Estimated by a model fitted to DFT

1. hafnia (HfO2) in Pca21, silicon substitutional on hafnium paired with an interstitial fluorine atom: ML-predicted HSE06 pair binding energy for Si_Hf^{0} + F_i^{-} → (Si_Hf-F_i)^{-} (positive = bound) 0.8 eV
2. 4H-SiC in P63mc, N on C's site next to S on Si's site: surrogate HSE06 (remark: shallow levels aren't counted) (0/-) defect level above the top of the valence band 3 eV